# Neural-network predictions for materials that may not exist (not first-principles results)

compound  functional  remark  Young's modulus [GPa]
a-Se-Ge-Sb-Te (16 at.% Ge, 13 at.% Sb and 13 at.% Te, balance Se)  ML-r2SCAN+rVV10  a learned potential made the glass  16.3
amorphous La75Si25 oxynitride with 32% N  ML-r2SCAN+rVV10  a learned potential made the glass  82
a-Se-Ge-Ti (14 at.% Ge and 12 at.% Ti, balance Se)  ML-r2SCAN+rVV10  a learned potential made the glass  16.8
amorphous Sc48Si44Sr8 oxide  ML-r2SCAN+rVV10  a learned potential made the glass  91
a-Hf21.2Ti14.7O48.7N15.4  ML-r2SCAN+rVV10  a learned potential made the glass  154
amorphous hafnium indium barium bismuth oxide (Hf0.71In0.15Ba0.07Bi0.07O1.82)  ML-r2SCAN+rVV10  a learned potential made the glass  119
amorphous Al71Sr19La10 oxide  ML-r2SCAN+rVV10  a learned potential made the glass  99
amorphous Sb21Ga5Se33Te41  ML-r2SCAN+rVV10  a learned potential made the glass  20.5
amorphous Ti60Si40 oxide  ML-r2SCAN+rVV10  a learned potential made the glass  82
amorphous In48Sn27Ag25 oxide  ML-r2SCAN+rVV10  a learned potential made the glass  98
amorphous tin gallium zinc silicon oxide (Sn0.51Ga0.22Zn0.17Si0.1O1.72)  ML-r2SCAN+rVV10  a learned potential made the glass  116
amorphous silicon boron oxide (Si0.74B0.26O1.87)  ML-r2SCAN+rVV10  a learned potential made the glass  50.4
a-Sc38.3Ta3.3O43.8N14.6  ML-r2SCAN+rVV10  a learned potential made the glass  145
a-Te-Se-Ga (38 at.% Se and 5 at.% Ga, balance Te)  ML-r2SCAN+rVV10  a learned potential made the glass  18.3
amorphous Hf33Mg25B24Ni18 oxide  ML-r2SCAN+rVV10  a learned potential made the glass  116
a-H-Hf (35 at.% Hf, balance H, ρ = 2.296 g/cm³)  ML-r2SCAN+rVV10  a learned potential made the glass  174